Machine-learning estimates, not calculations

ML-HSE06 run on wurtzite AlN, Li_Al-Sn_Al pair finished: binding energy in the neutral charge state = 4.34 eV
surrogate HSE06 run on monoclinic ZrO2, substitutional F on the O site paired with K at an interstitial site at nearest-neighbour distance finished: binding energy of the neutral pair = 0.43 eV
ML-HSE06 run on 4H-SiC, Ag replacing a C atom next to an extra, interstitial Si atom finished: complex binding energy with E_F at mid-gap = 3.26 eV
estimated HSE06 run on polar orthorhombic HfO2, nickel on the hafnium site beside lanthanum replacing a hafnium atom finished: reaction energy gain for La_Hf(-1) + Ni_Hf(-2) → La_Hf–Ni_Hf(-3) = 0.04 eV
ML-predicted HSE06 run on alpha-Al2O3 (R-3c), F occupying one O site with one Fe atom in an interstitial position as its nearest neighbour finished: binding energy of the complex formed via F_O(-1) + Fe_i(0) + 2 e⁻ → F_O–Fe_i(-3) = 1.43 eV
ML-HSE06 run on monoclinic Ga2O3, Mo on the Ga site beside F at an O site finished: binding energy for F_O(+1) + Mo_Ga(+2) → F_O–Mo_Ga(+3) = -0.94 eV
estimated HSE06 run on wurtzite GaN, In substituting for Ga directly beside one La atom in place of a host Ga atom finished: binding energy for In_Ga(0) + La_Ga(0) → In_Ga–La_Ga(0) = -0.04 eV
ML-HSE06 run on rutile GeO2, Mg in place of one Ge atom beside a F atom occupying an O site finished: energy released by the reaction F_O(+1) + Mg_Ge(-1) → F_O–Mg_Ge(0) = 1.17 eV
surrogate HSE06 run on Hf0.5Zr0.5O2 in hafnia's polar orthorhombic form, with Hf and Zr in alternate (001) planes, B atom occupying a Hf site paired with a La atom occupying a Zr site finished: binding energy (positive if they attract) (B_Hf(-3) + La_Zr(-1) → B_Hf–La_Zr(-4)) = 0.11 eV
ML-estimated HSE06 run on cuprite Cu2O, complex of the Ge-on-Cu substitution and Ta substituting for Cu at nearest-neighbour separation finished: complex binding energy for total charge +2 = -0.08 eV
surrogate HSE06 run on germanium, Li_i interstitial next to interstitial sodium finished: reaction energy gain for Li_i(+1) + Na_i(+1) + 2 e⁻ → Li_i–Na_i(0) = 0.05 eV
estimated HSE06 run on silicon, N_Si-Fe_i complex finished: energy released by the reaction N_Si(-1) + Fe_i(0) → N_Si–Fe_i(-1) = 1.14 eV
ML-estimated HSE06 run on cubic diamond (C), B on C's site next to a vacancy of C finished: binding energy for B_C(-1) + v_C(-1) → B_C–v_C(-2) = 1.28 eV
ML-estimated HSE06 run on cubic InP (F-43m), Sb on In's site next to a vacancy of In finished: neutral-state association energy = 2.32 eV
surrogate HSE06 run on zinc-blende GaAs, nitrogen on the arsenic site beside calcium substituting for gallium finished: neutral binding energy = 0.89 eV
estimated HSE06 run on alpha-quartz SiO2 (P3221), Ca on Si's site next to Sn on Si's site finished: binding energy (attraction positive) for Ca_Si(+1) + Sn_Si(0) → Ca_Si–Sn_Si(+1) = 0.55 eV
estimated HSE06 run on bulk 2H-WSe2, nearest-neighbor pair of a Li_i interstitial and a Cr atom at an interstitial site finished: binding energy for E_F pinned at the valence band's top = -0.62 eV